Surrogate-model predictions for known or invented materials (not simulated directly).

At the ML-r2SCAN level, CsNb2Fe7O14 (R3m) shows a formation energy of -2.0 eV per atom. At the ML-r2SCAN+rVV10 with HSE06 band edges level, the hexagonal MoSe$_2$(0001)/cubic ScN(100) heterojunction, lattice match 2 shows a valence offset (film less substrate) of -0.7 eV. At the ML-r2SCAN on a learned potential's paths level, interstitial calcium diffusion in ordered CaSe$_{0.75}$S$_{0.25}$ (P$\bar{4}$3m) (ion charge: 2, path: the easiest) shows a migration barrier of 0.8 eV. According to ML-r2SCAN, O10 Pt1 Sr4 Ti2 (Cmce) has a static dielectric constant of 33. According to ML-r2SCAN, TmP5 (P21/m) has a hole mass of 0.7 m_e. At the ML-HSEsol level, CuScTi11O24 (P-1) shows an estimated band gap of 1.8 eV. According to ML-r2SCAN, P9 Ra1 Sc1 (P$\bar{3}$m1) has a mean lattice thermal conductivity with one isotope of each element at 300 K by the Boltzmann equation in r2SCAN of 3.0 W/(m K). According to ML-r2SCAN, Th3Ni4Bi2Sb2 (I-42m) has an electronic permittivity of 21. According to ML-r2SCAN with HSE06 band edges, a ScIr/GaN(000$\bar{1}$) Schottky junction (remark: this method failed a lab check) has an electron barrier of 0.9 eV. At the ML-r2SCAN level, 55.7GeO$_2$–26.2HfO$_2$–9.3Nb$_2$O$_5$–8.7SiO$_2$ glass (mol%) (remark: a learned potential made the glass) shows a static dielectric constant of 10. At the ML-HSE06 level, Al3 As1 Mg1 Si1 Te2 (P2$_1$) shows an estimated band gap of 2.0 eV. At the ML-r2SCAN+rVV10 level, ordered Mg$_{0.5}$Cd$_{0.5}$S (I$\bar{4}$2d) shows a static dielectric constant of 7. At the ML-r2SCAN+rVV10 with HSE06 band edges level, a cobalt-on-tin substitution in cadmium tin phosphide (I$\bar{4}$2d) (at the chemical potential limit most favorable to the defect) (remark: further charges may be stable) shows a formation energy with Fermi level in mid gap of 2.4 eV. At the ML-r2SCAN level, Mg2 Ni28 Pd1 W2 (C2/m) shows a shear modulus of 93 GPa. At the ML-HSE06 level, Tl2HgCl4 (Immm) shows an estimated band gap of 3.1 eV. At the ML-HSE06 level, S5 Se1 Y5 (C2/m) shows an estimated band gap of 0.0 eV.